ML-r2SCAN, from the Fermi surface gives orthorhombic Ca2RhSi [Pmc21, #26] a mean free-carrier plasma frequency ω_pl of 3.06 eV.
ML-r2SCAN+rVV10 with HSE06 band edges predicts that P63/mmc Be(0001)/P-43m Cu3TaSe4(100) (remark: this method failed a lab check) has an n-SBH of 1.59 eV.
ML-r2SCAN+rVV10 gives the (100) orthorhombic RbTlTe surface [Pnma, #62] (from the bulk band edges) an ionization energy of 3.54 eV.
ML-HSE gives Nb on Th's site in Ag2BeThSe4 [I-4] (remark: further charges may be stable) a (+1/0) charge transition level above the VBM of 0.65 eV.
ML-r2SCAN+rVV10 gives the Cmcm HfTe5(010)/F-43m ZnS(110) interface (remark: this method failed a lab check) an ideal work of separation (W_sep) of 0.23 J/m^2.
ML-r²SCAN predicts that the (101) monoclinic CuHgSiAsS2 surface [P21, #4] has a surface energy per unit area of 0.29 J/m^2.
ML-r2SCAN+rVV10 with HSE06 band edges gives a N atom occupying a Po lattice site in orthorhombic Mg2BePo3 [Cmc21, #36] (remark: further charges may be stable) an acceptor ionization energy (0/−1) of 0.13 eV.
ML-HSE06+SOC gives Al0.0625Ga0.9375N/In0.0625Ga0.9375N on Al0.1875Ga0.8125N(0001) (remark: this method failed a lab check) a valence band lineup (first layer measured from the second layer) of -0.14 eV.